Calculated results with some random noise added

Calculations on Zn in place of one Cu atom next to Zn at a Cu site in Cu2O (Pn-3m) with approximate HSE06 yield a pair binding energy at total charge +1 of 0.13 eV.